Values estimated by a neural network for known or invented materials.

Crystal, Space group, Case, Functional, ΔE_f [eV]
SmCr4Al8, I4/mmm, "neutral Cr vacancy, Cr-rich", ML-r²SCAN, 1.47